Machine-learning estimates, not calculations

When C on O's site next to In on Zr's site in monoclinic ZrO2 (P21/c) is calculated with ML-estimated DFT-HSE06 (remark: shallow levels aren't counted), the E_c − ε(+/0) is 2 eV.